Output of a DFT surrogate for known or invented materials

lithium yttrium silver sulfide LiY2AgS4 (#10) / ML-r²SCAN / bulk modulus 61 GPa
Sr2PtGa2 (C2/m) / ML-r²SCAN / bulk modulus 46 GPa